Estimates, from a fitted model

Columns: ML-estimated band gap [eV]; ML-estimated highest phonon frequency [meV]; ML-estimated formation enthalpy [eV per atom]; ML-estimated linear thermal expansivity [10⁻⁶ K⁻¹]
PtTa3.2P0.8S8 | 0.84 62 -1.0 9
GeS0.02O1.98 | 4.67 110 -1.9 6.6
NiCr₀.₈₃Ge₁.₁₇S₄ | 0.78 52 -0.59 13
Sn₀.₉₉Si₀.₀₁S₂ | 2.21 45 -0.52 11
Li₂CdGeS₃.₃₃Se₀.₆₇ | 2.94 55 -1.0 10
Al₀.₀₆Ga₀.₉₄N | 3.45 89 -0.77 4.1
NaCr₃(BiO₃)₄ | 1.95 95 -1.8 11
Rb₂CdSiS₄ | 3.45 70 -1.2 25